Estimates from a network trained on simulations for real and hypothetical materials

Calculations on CrPtNbO6 (Pc) with ML-r²SCAN+U yield an AU of 2.36.
Calculations on Sc2Au3Zn (P63/mmc) with ML-r²SCAN yield an AU of 0.49.
Calculations on Ca2SnZn4P3 (P-4m2) with ML-r²SCAN yield an AU of 0.64.
With ML-r²SCAN, we obtain for Ca9Co3SiP3Se9O2 (P63/mmc) an AU of 0.116.
With ML-r²SCAN, we obtain for MgScZrPt2 (I-4m2) an AU of 0.71.
With ML-r²SCAN, we obtain for La3ZrN4 (R-3m) an AU of 0.041.
Calculations on Ga3Ni10Au2 (P1) with ML-r²SCAN yield an AU of 0.82.
With ML-r²SCAN, we obtain for ScRuAuZn (Pmmm) an AU of 0.76.
With ML-r²SCAN, we obtain for Co8Ir (I4/mmm) an AU of 1.41.
With ML-r²SCAN, we obtain for Ta6PdBi (Cmcm) an AU of 3.5.
With ML-r²SCAN, we obtain for MgScTi9C2N7 (Cmm2) an AU of 0.080.
Calculations on Ta3SiTe6 (Pnma) with ML-r²SCAN yield an AU of 2.56.
Calculations on Mg2Sc2NbGa5N10 (P21/m) with ML-r²SCAN yield an AU of 0.40.
With ML-r²SCAN, we obtain for WMnFe2B4 (Pm) an AU of 0.176.
With ML-r²SCAN, we obtain for Fe4Pd2Pt3 (C2/m) an AU of 2.00.
With ML-r²SCAN, we obtain for Ti2Sc2SbC3 (P63/mmc) an AU of 0.051.